Approximate values: calculated results with some random noise added.

According to approximate r²SCAN, the E_mig for 3D diffusion for interstitial Hf (Hf(i)) diffusion in 3C-SiC (q=+4) equals 2.11 eV.
With exchange and correlation described by approximate HSE06, the E_mig for 3D diffusion for interstitial Br (Br(i)) diffusion in Ge (q=+1) is 1.43 eV.
As for interstitial K (K(i)) diffusion in hexagonal BN (q=+1), the migration energy barrier E_m parallel to the (0 0 1) plane with approximate HSE06 comes out at 0.3 eV.
Next is Na migration by the interstitial mechanism in ZnO (P63mc, wurtzite, charge +1), where approximate HSE06 puts the migration energy barrier E_m parallel to the (0 0 1) plane at 1.1 eV.
According to approximate HSE06, the E_mig for 3D diffusion for interstitial Ge (Ge(i)) diffusion in garnet Y3Al5O12 (q=+4) (remark: r2SCAN's barrier changed by -0.59 eV from the smaller supercell to the larger, so it may not be converged in the cell's size; In r2SCAN a form with the displaced host atom further from the guest, or the host further rearranged, lies up to 0.6 eV below the lowest compact form) equals about 1.0 eV.
For a system consisting of migration of the Se(P)–V(P) pair in InP (q=0), the approximate r²SCAN E_mig for 3D diffusion is about 1.73 eV.
